At the ML-DFT-r2SCAN level, NaRhP2O7 (space group P21) shows a G-modulus of 53 GPa.
At the ML-r2SCAN+rVV10 level, AlBiSb2 (space group R3m) shows a G-modulus of 19.4 GPa.